| compound | theory | remark | formation energy [eV/atom] |
|---|---|---|---|
| amorphous silicon tantalum oxide (Ta/(Si+Ta) = 0.21) | ML-r2SCAN+rVV10 | a learned potential made the glass | -3.0 |
| amorphous Ni–B–P (60 at.% Ni, 14 at.% B and 26 at.% P) | ML-r²SCAN | a learned potential made the glass | -0.3 |
| amorphous Ni–Si–N–Te (55 at.% Ni, 9 at.% Si, 29 at.% N and 7 at.% Te) | ML-r²SCAN | a learned potential made the glass | 0.0 |
| amorphous B72Al22Na6 oxynitride with 30% N | ML-r2SCAN+rVV10 | a learned potential made the glass | -2.1 |
| amorphous Si55La43B2 oxide | ML-r2SCAN+rVV10 | a learned potential made the glass | -3.4 |
| amorphous Nb–Te–Se (41 at.% Nb, 36 at.% Te and 23 at.% Se) | ML-r2SCAN+rVV10 | a learned potential made the glass | -0.4 |
| amorphous titanium zirconium silicon oxide (Ti0.54Zr0.33Si0.13O2) | ML-r2SCAN+rVV10 | a learned potential made the glass | -3.4 |
| amorphous Ga–Ta–Se (32 at.% Ga, 28 at.% Ta and 40 at.% Se) | ML-r2SCAN+rVV10 | a learned potential made the glass | -0.5 |
| amorphous Si54Te34Y12 oxynitride with 15% N | ML-r2SCAN+rVV10 | a learned potential made the glass | -2.2 |
| amorphous Si33Te45Se22 | ML-r2SCAN+rVV10 | a learned potential made the glass | -0.1 |
| amorphous In63Ge16Sn11Zn10 oxide | ML-r2SCAN+rVV10 | a learned potential made the glass | -1.8 |
| amorphous Co67Hf17Si13Zr3 oxide | ML-r2SCAN+rVV10 | a learned potential made the glass | -2.4 |